* Se-Si-Sb glass (13 at.% Si and 8 at.% Sb, balance Se): ML-r2SCAN+D3 (remark: a learned potential made the glass) predicted electronic band gap ignoring tail states 1.61 eV
* Cs3H3CN6O4 [P-1, No. 2], at 300 K: ML-r2SCAN+rVV10 lattice thermal conductivity without isotope scattering 0.68 W/(m·K)
* MgHgNa2F6 [R3, No. 146]: ML-r²SCAN enthalpy of formation -2.80 eV atom⁻¹
* Sc3Sb2Te [P6_3/mmc, No. 194]: ML-r²SCAN room-temperature resistivity 26.1 μΩ cm